Machine-learning estimates, not calculations

Q: What does ML-r2SCAN+rVV10 give for the ZrN (110)/RuAl (110) interface (remark: this method has passed no lab check, and failed one on pairs that react)?
A: The interface separation energy is 3.55 J/m2.

Q: What does ML-r2SCAN+rVV10 give for Immm V3B4(001) on F-43m YPtSb(100) (remark: this method failed a lab check: work of separation)?
A: The work of separation per unit area is 2.82 J/m2.

Task: estimate the ML-r2SCAN+rVV10 result for tetragonal Cu₂ZnGeSe₄ (101) covered by tetragonal ZnCN₂ (110).
Answer: work of separation per unit area 0.84 J/m2

Task: estimate the ML-r2SCAN+rVV10 result for orthorhombic Pd₃S (001) covered by C49 ZrSi₂ (021).
Answer: work of separation per unit area 2.9 J/m2

Task: estimate the ML-r2SCAN+rVV10 result for Au(001) on CaWO4(112) (scheelite structure) (remark: this method failed a lab check: a work of adhesion's change between two substrates).
Answer: interface separation energy 0.63 J/m2

Task: estimate the ML-r2SCAN+rVV10 result for the WC-terminated W₂C (110)/Nb (110) interface (remark: this method has passed no lab check, and failed one on pairs that react).
Answer: interface separation energy 4.92 J/m2

Q: What does ML-r2SCAN+rVV10 give for hexagonal Co (101̄0) covered by TiAl3-type NbGa₃ (101)?
A: The work of separation per unit area is 3.32 J/m2.

Task: estimate the ML-r2SCAN+rVV10 result for Pm-3m VRh3(111) on P63/mmc Ta2AlC(0001).
Answer: work of separation per unit area 5.79 J/m2